Surrogate-model predictions

Task: estimate the ML-estimated r²SCAN+rVV10 result for Pm-3n Nb3Sn(100) on Fm-3m CaO(100) (remark: this method failed a lab check: work of separation).
Answer: work of separation 1.35 J/m²

Task: estimate the ML-estimated r²SCAN+rVV10 result for a film of hexagonal ZrTe (10-11) on monoclinic Ca3V2O8 (100) (remark: this method failed a lab check: work of separation).
Answer: work of separation 1.68 J/m²

Q: What does ML-estimated r²SCAN+rVV10 give for Fm-3m Li3Sb(110) on P21/m HfSe3(001)?
A: The work of separation is 0.65 J/m².

Task: estimate the ML-estimated r²SCAN+rVV10 result for a film of tetragonal BiOI (001) on cubic MgS (100).
Answer: work of separation 0.23 J/m²

Q: What does ML-estimated r²SCAN+rVV10 give for a film of cubic SrMg (100) on tetragonal LaSF (001) (remark: this method failed a lab check: work of separation)?
A: The work of separation is 0.97 J/m².

Task: estimate the ML-estimated r²SCAN+rVV10 result for a film of cubic Rh (111) on tetragonal TiSb2 (112).
Answer: work of separation 3.54 J/m²

Task: estimate the ML-estimated r²SCAN+rVV10 result for a film of cubic YPt3 (111) on hexagonal Pt2Ge (11-21).
Answer: work of separation 3.1 J/m²

Q: What does ML-estimated r²SCAN+rVV10 give for Fddd TiSi2(001) on P6422 TaSi2(0001)?
A: The work of separation is 4.98 J/m².

Q: What does ML-estimated r²SCAN+rVV10 give for Fm-3m BaF2(111) on P-3m1 Ba3MgNb2O9(0001)?
A: The work of separation is 0.8 J/m².

Task: estimate the ML-estimated r²SCAN+rVV10 result for P-3m1 TiS2(0001) on P-3m1 SrZn2P2(0001).
Answer: work of separation 0.53 J/m²

Q: What does ML-estimated r²SCAN+rVV10 give for a film of monoclinic MoO2 (010) on trigonal MgCl2 (0001) (remark: this method failed a lab check: work of separation)?
A: The work of separation is 0.17 J/m².

Q: What does ML-estimated r²SCAN+rVV10 give for P63/mmc Tc(10-10) on P63/mmc RhTe(10-10)?
A: The work of separation is 2.52 J/m².